Machine-learning estimates for materials that may not exist (not calculations)

amorphous Si77H23 at 2.910 g/cm³ by ML-r2SCAN+rVV10 (remark: a learned potential made the glass) -> formation energy E_f 0.29 eV atom⁻¹